I41/amd BaCu2O2(100) on Fd-3m Ca2Ta2O7(100)
functional: ML-r²SCAN+rVV10 with HSE06 band edges
valence-band offset (film minus the substrate): 0.74 eV

film of HgCdTe₂(100) (P4̄m2) [zincblende (110)] on Rb₂PbCl₆(100) (Fm3̄m)
functional: ML-r²SCAN+rVV10 with HSE06 band edges
valence-band offset (film minus the substrate): 2.08 eV

Fm-3m NaBr(100) on P3221 SiO2(10-11), fit 4
functional: ML-r²SCAN+rVV10 with HSE06 band edges
valence-band offset (film minus the substrate): 2.21 eV

film of NaCl(100) (Fm3̄m) on Bi₂Se₃(0001) (R3̄m)
functional: ML-r²SCAN+rVV10 with HSE06 band edges
valence-band offset (film minus the substrate): -1.80 eV

film of RuSi(110) (P2₁3) on ScAlN₂(110) (Pmc2₁) [wurtzite (10-10)]
functional: ML-r²SCAN+rVV10 with HSE06 band edges
valence-band offset (film minus the substrate): 2.37 eV

film of ZnO(0001)A (P6₃mc) on In₄Sn₃O₁₂(011̄) (P1̄)
functional: ML-r²SCAN+rVV10 with HSE06 band edges
valence-band offset (film minus the substrate): 0.87 eV

film of HfO₂(110) (Fm3̄m) on CuBS₂(101) (I4̄2d), coincidence cell 2
functional: ML-r²SCAN+rVV10 with HSE06 band edges
valence-band offset (film minus the substrate): -2.33 eV

P-3m1 CaMg2Sb2(0001) on C2/c Bi2Se3O10(110), fit 2
functional: ML-r²SCAN+rVV10 with HSE06 band edges
valence-band offset (film minus the substrate): 3.87 eV

film of LaOF(100) (P4/nmm) on Sr₄As₂O(001) (I4/mmm)
functional: ML-r²SCAN+rVV10 with HSE06 band edges
valence-band offset (film minus the substrate): -3.46 eV

film of LiF(100) (Fm3̄m) on AgAlO₂(101̄0) (P6₃/mmc)
functional: ML-r²SCAN+rVV10 with HSE06 band edges
valence-band offset (film minus the substrate): -3.60 eV

film of MgTi₂O₅(023) (Cmcm) on CaSnO₃(010) (Pnma)
functional: ML-r²SCAN+rVV10 with HSE06 band edges
valence-band offset (film minus the substrate): -0.10 eV

film of La₂SiO₅(101̄) (P2₁/c) on Ga₆As(011̄2) (R3̄m)
functional: ML-r²SCAN+rVV10 with HSE06 band edges
valence-band offset (film minus the substrate): -3.12 eV

film of Rb₂HgO₂(001) (I4/mmm) on Te(101̄0) (P3₁21)
functional: ML-r²SCAN+rVV10 with HSE06 band edges
valence-band offset (film minus the substrate): -0.31 eV

film of HfS₂(0001) (P3̄m1) on As₂SO₆(001) (P2₁2₁2)
functional: ML-r²SCAN+rVV10 with HSE06 band edges
valence-band offset (film minus the substrate): 0.99 eV

film of Al₂O₃(0001) (R3̄c) on RbNdS₂(0001) (R3̄m)
functional: ML-r²SCAN+rVV10 with HSE06 band edges
remark: 4f levels left out
valence-band offset (film minus the substrate): -2.79 eV

film of Sc₄C₃(110) (I4̄3d) on CsPbCl₃(110) (Pm3̄m)
functional: ML-r²SCAN+rVV10 with HSE06 band edges
valence-band offset (film minus the substrate): 1.19 eV

film of MgO(100) (Fm3̄m) on LaFeO₃(100) (Pnma)
functional: ML-r²SCAN+rVV10 with HSE06 band edges
valence-band offset (film minus the substrate): -0.05 eV

film of PbSe(111) (Fm3̄m) on Cu₃PSe₄(010) (Pmn2₁)
functional: ML-r²SCAN+rVV10 with HSE06 band edges
valence-band offset (film minus the substrate): 0.95 eV

film of SiO₂(100) (P4₃2₁2) on YTaO₄(001) (P2/c), coincidence cell 2
functional: ML-r²SCAN+rVV10 with HSE06 band edges
valence-band offset (film minus the substrate): -0.58 eV

P63/mmc CaIn2P2(0001) on R-3c Al2O3(0001), fit 2
functional: ML-r²SCAN+rVV10 with HSE06 band edges
valence-band offset (film minus the substrate): 3.56 eV

film of LaAlO₃(011̄2) (R3̄c) on Ca₄Sb₂O(001) (I4/mmm)
functional: ML-r²SCAN+rVV10 with HSE06 band edges
valence-band offset (film minus the substrate): -3.17 eV

film of MoTe₂(0001) (P6₃/mmc) on SrZnO₂(001) (Pnma)
functional: ML-r²SCAN+rVV10 with HSE06 band edges
valence-band offset (film minus the substrate): 1.36 eV

F-43m GaSb(110) on F-43m ScPtSb(110), fit 2
functional: ML-r²SCAN+rVV10 with HSE06 band edges
valence-band offset (film minus the substrate): -0.59 eV

film of NaTmS₂(101̄4) (R3̄m) on ZrO₂(111) (Fm3̄m)
functional: ML-r²SCAN+rVV10 with HSE06 band edges
remark: 4f levels left out
valence-band offset (film minus the substrate): 1.86 eV

film of SrCuAs(0001) (P6₃/mmc) on La₂GeI₂(0001) (R3̄m)
functional: ML-r²SCAN+rVV10 with HSE06 band edges
valence-band offset (film minus the substrate): 0.87 eV

film of Cu₂WS₄(001) (I4̄2m) on Bi₂Al₄O₉(100) (Pbam)
functional: ML-r²SCAN+rVV10 with HSE06 band edges
valence-band offset (film minus the substrate): -0.61 eV

film of NaCl(100) (Fm3̄m) on SnO(001) (P4/nmm)
functional: ML-r²SCAN+rVV10 with HSE06 band edges
valence-band offset (film minus the substrate): -3.32 eV

film of InSe(0001) (P6₃/mmc) on Cu₂ZnSiTe₄(001) (I4̄2m)
functional: ML-r²SCAN+rVV10 with HSE06 band edges
valence-band offset (film minus the substrate): -1.20 eV

film of SrH₂(100) (Pnma) on CuGaSe₂(110) (I4̄2d)
functional: ML-r²SCAN+rVV10 with HSE06 band edges
valence-band offset (film minus the substrate): -1.54 eV

film of NdNbO₄(110) (C2/c) on CuInS₂(101) (I4̄2d)
functional: ML-r²SCAN+rVV10 with HSE06 band edges
remark: 4f levels left out
valence-band offset (film minus the substrate): -1.98 eV

Fm-3m MgSe(100) on C2/c Ba2ZnO3(001)
functional: ML-r²SCAN+rVV10 with HSE06 band edges
valence-band offset (film minus the substrate): 1.55 eV

film of RbLuSe₂(0001) (R3̄m) on Pb₃O₄(100) (Pbam)
functional: ML-r²SCAN+rVV10 with HSE06 band edges
valence-band offset (film minus the substrate): 1.53 eV